Estimates, from a fitted model

# ML-estimated elastic constant C11 [GPa]
F0.64W0.36: 120
Sb8Se4Yb: 80
Ba3.9Sr0.1As2.6 (I-43d): 60
Ca3Cl2F14Nb2: 80
Ag0.99Au0.01 (Fm-3m): 120
H2O2Sr (P-3m1): 90
Y0.23Zr0.77O1.909: 330
Na23.28K0.72Si136: 140
Al6CoGe7O24: 160
Pt0.81P0.19: 300
Cu0.77Sb0.23: 150
Cl3CsZn: 25
BrGa: 34
Ag0.9Mo0.1: 140
CrCu2 (P6/mmm): 200
Ni0.61V0.39: 280
Co1.85Mn1.15Ga: 220
H2Ni: 220
Ho2In4O13Ti2: 280
ordered Cs0.5Rb0.5Cl: 37
AgCl6Ta: 24
AgMnF3 (Pm-3m): 120
Ta0.8Mo0.2: 300
Cu9.542Pd0.442Si0.3016Sn2.7144: 170